Estimated by a model fitted to DFT

With ML-predicted r2SCAN+rVV10, we obtain for Ia-3 La<sub>2</sub>O<sub>3</sub>(110) deposited on Pnma SrSnO<sub>3</sub>(001) a separation work of 1.78 J/m².
With ML-predicted r2SCAN+rVV10, we obtain for P4/nmm ThOSe(001) deposited on I-4 ZnAl<sub>2</sub>Se<sub>4</sub>(001) a separation work of 0.67 J/m².
Calculations on I41md NbP(001) on P4/nmm LaSF(001) with ML-predicted r2SCAN+rVV10 (remark: this method failed a lab check: work of separation) yield a separation work of 2.23 J/m².
Calculations on Pm-3m CoAl(100) on P4/mmm TiAl(001) with ML-predicted r2SCAN+rVV10 yield a separation work of 7.23 J/m².
Calculations on P2<sub>1</sub>/c NdS<sub>2</sub>(100) deposited on Pnma LaInO<sub>3</sub>(001) with ML-predicted r2SCAN+rVV10 yield a separation work of 1.22 J/m².
Calculations on Cu(111) on Ti2N(110) (anti-rutile structure) with ML-predicted r2SCAN+rVV10 (remark: this method has passed no lab check, and failed one on pairs that react) yield an ideal work of separation (W<sub>sep</sub>) of 3.04 J/m².
Calculations on I4/mmm ZrH<sub>2</sub>(101) deposited on C2/c BiO<sub>2</sub>(100) with ML-predicted r2SCAN+rVV10 (remark: this method failed a lab check: work of separation) yield a separation work of 2.53 J/m².
Calculations on Fm-3m Au(110) deposited on Pm-3m NdZn(100) with ML-predicted r2SCAN+rVV10 yield a separation work of 3.17 J/m².